Estimates for ideal, clean interfaces

1. gold(III) oxide (010)/boron phosphide (110) stack: ML-r²SCAN+rVV10 W_sep 3.05 J/m2
2. platinum(111)/Ba2BiSbO6(10-11) stack: ML-r²SCAN+rVV10 (remark: this method failed a lab check: work of separation) W_sep 0.96 J/m2
3. P63/mmc NiSb(10-10) on P213 PdGa(100): ML-r²SCAN+rVV10 W_sep 1.64 J/m2
4. Pt2B(0001)/silver(100) stack: ML-r²SCAN+rVV10 W_sep 2.91 J/m2